Rough figures, taken from calculations and perturbed at random.

Evaluating the E_CBM - E(-/2-) for the (N_O + N_O) complex in cuprite Cu₂O with approximate DFT-HSE06 gives 0.68 eV.
Within the approximate DFT-HSE06 approximation, the E_CBM - E(2+/+) for the (Ca_Al + v_Al) complex in wurtzite AlN (P6₃mc) (remark: Ca_Al–v_Al(+2) can rearrange into a lower defect; the host may rearrange around Ca_Al–v_Al(+2); Ca_Al–v_Al(+1) can rearrange into a lower defect; the host may rearrange around Ca_Al–v_Al(+1); Ca_Al–v_Al can rearrange into a lower defect) takes the value about 4.96 eV.
When Ga on Hf's site next to a vacancy of O in HfZrO4 (Pc, an ordered alloy) is treated with approximate DFT-HSE06, the E_CBM - E(2-/3-) is -0.43 eV.
Approximate DFT-HSE06 E_CBM - E(2+/+) for the (Sr_Zr + Hᵢ) complex in m-ZrO₂ (remark: the host may rearrange around Sr_Zr–H_i(+2); a lower state of Sr_Zr–H_i(+2) may be missing; the host may rearrange around Sr_Zr–H_i(+1)): 4.3 eV.
Going by approximate DFT-HSE06, the E_CBM - E(+/0) for v_Mg in MgO (Fm-3m) should be 6.38 eV.
Q: What is the approximate DFT-HSE06 E_CBM - E(3+/2+) for the (Y_Al + v_Al) complex in α-Al₂O₃ (R-3c) (remark: the host may rearrange around Y_Al–v_Al(+3); Y_Al–v_Al(+2) can rearrange into a lower defect; the host may rearrange around Y_Al–v_Al(+2); Y_Al–v_Al can rearrange into a lower defect)? A: about 8.88 eV.
What does approximate DFT-HSE06 give for the E_CBM - E(2+/+) of the (v_Al + v_O) complex in theta-Al₂O₃ (C2/m)? about 6.48 eV.
For a system consisting of the (F_O + v_Ge) complex in hexagonal GeO₂ (remark: a lower state of F_O–v_Ge(+2) may be missing; F_O–v_Ge(+1) can rearrange into a lower defect; F_O–v_Ge can rearrange into a lower defect), the approximate DFT-HSE06 E_CBM - E(2+/+) is 3.86 eV.
